Surrogate-model predictions

Task: estimate the surrogate HSE06 result for the nearest-neighbour pair of substitutional Fe on the Mo site and the Zr-on-Mo substitution in bulk 2H-MoS2 (remark: shallow levels aren't counted).
Answer: ε(-1/-2) above the valence band maximum 0.27 eV

Q: What does ML-predicted HSE06 give for the Na_Ga-H_i complex in β-Ga2O3 (C2/m) (remark: shallow levels aren't counted)?
A: The 0/-1 thermodynamic level (from VBM) is 1.08 eV.

Q: What does ML-estimated HSE06 give for a complex of substitutional selenium on the oxygen sublattice and a V_Al vacancy in α-Al2O3 (remark: shallow levels aren't counted)?
A: The transition level for -1/-2 relative to the VBM is 3.03 eV.

Task: estimate the ML-HSE06 result for the Si_O-O_i complex in polar orthorhombic HfO2 (remark: shallow levels aren't counted).
Answer: ε(+2/0) above the valence band maximum 3.32 eV